# Surrogate-model predictions for materials that may not exist (not first-principles results)

When Ti3Ag2WO10 (P42212) is calculated with ML-DFT-r2SCAN, the vib. free energy (200 K) is 49.3 meV per atom.
When orthorhombic Ge₄H₆ClNaN₂ (#29) is calculated with ML-r2SCAN+rVV10, the vib. free energy (200 K) is 130.7 meV per atom.
We ran ML-DFT-r2SCAN on orthorhombic Zn₂Ba (#20) and found that its vib. free energy (200 K) is -25.0 meV per atom.
When cubic Pd₃TiB (#221) is calculated with ML-DFT-r2SCAN, the vib. free energy (200 K) is 13.1 meV per atom.
When α-Ti₄Bi₂O₁₁ is calculated with ML-DFT-r2SCAN, the vib. free energy (200 K) is 53.8 meV per atom.
We ran ML-DFT-r2SCAN on cubic SiP₂ (#205) and found that its vib. free energy (200 K) is 49.8 meV per atom.
We ran ML-DFT-r2SCAN on FrTlO2 (R-3m) and found that its vib. free energy (200 K) is 7.1 meV per atom.
We ran ML-r2SCAN+rVV10 on Bi4As2Se9 (Pmc21) and found that its vib. free energy (200 K) is -17.6 meV per atom.
When K8Mg3CdGe4 (P-1) is calculated with ML-DFT-r2SCAN, the vib. free energy (200 K) is -15.3 meV per atom.
When orthorhombic Ni₃LaKGeSe₇ (#44) is calculated with ML-DFT-r2SCAN, the vib. free energy (200 K) is -2.9 meV per atom.
When orthorhombic ZnRh₂LuCa (#44) is calculated with ML-DFT-r2SCAN, the vib. free energy (200 K) is -5.5 meV per atom.
When monoclinic Ti₂BaO₅ (#15) is calculated with ML-DFT-r2SCAN, the vib. free energy (200 K) is 53.7 meV per atom.
We ran ML-r2SCAN+rVV10 on orthorhombic ScLa₇Cs₇SbS₁₇ (#25) and found that its vib. free energy (200 K) is -3.4 meV per atom.
We ran ML-DFT-r2SCAN on monoclinic FeSrSbO₅ (#15) and found that its vib. free energy (200 K) is 54.6 meV per atom.
When monoclinic NiCoGe₂O₆ (#5) is calculated with ML-r2SCAN+U, the vib. free energy (200 K) is 64.0 meV per atom.
We ran ML-DFT-r2SCAN on cubic La₂ZnS₄ (#227) and found that its vib. free energy (200 K) is 6.2 meV per atom.